Surrogate-model predictions for materials that may not exist (not first-principles results):

| Formula | Symmetry | Theory | Highest phonon frequency [cm-1] |
|---|---|---|---|
| BiAsO3 | P21/c | ML-r2SCAN+rVV10 | 763 |
| orthorhombic Na$_{2}$W$_{2}$O$_{7}$ (sodium ditungstate) | Cmce | ML-r2SCAN meta-GGA | 1039 |
| rhombohedral Pt$_{3}$Te$_{2}$ | R32 | ML-r2SCAN meta-GGA | 182 |
| triclinic SnF$_{4}$ (tin(IV) fluoride) | P-1 | ML-r2SCAN meta-GGA | 702 |
| monoclinic Ag$_{3}$PdY$_{3}$O$_{8}$ | C2/m | ML-r2SCAN meta-GGA | 635 |
| monoclinic SrCGe$_{2}$O$_{7}$ | C2 | ML-r2SCAN meta-GGA | 1366 |
| rhombohedral Sc$_{2}$BBr$_{9}$ | R-3 | ML-r2SCAN+rVV10 | 663 |
| CaYAgSe2S | Cmcm | ML-r2SCAN meta-GGA | 279 |
| orthorhombic RbB$_{3}$H$_{8}$ | Pmn2$_{1}$ | ML-r2SCAN+rVV10 | 2672 |
| monoclinic Ba$_{2}$GeSb$_{2}$ | P2$_{1}$/c | ML-r2SCAN meta-GGA | 230 |
| orthorhombic LaMg$_{2}$Rh | Cmcm | ML-r2SCAN meta-GGA | 271 |
| tetragonal Ba$_{4}$CaO$_{5}$ | I4/m | ML-r2SCAN meta-GGA | 451 |
| monoclinic Sr$_{2}$MgWO$_{6}$ (strontium magnesium tungstate) | P2$_{1}$/c | ML-r2SCAN meta-GGA | 846 |
| tetragonal CdMgO$_{2}$ | I-42d | ML-r2SCAN meta-GGA | 626 |
| tetragonal Tb$_{3}$YFe$_{2}$As$_{5}$ | I4/mmm | ML-r2SCAN meta-GGA | 252 |
| rhombohedral Ti$_{2}$Co$_{3}$Pt$_{4}$Au$_{6}$S$_{20}$ | R3 | ML-r2SCAN meta-GGA | 413 |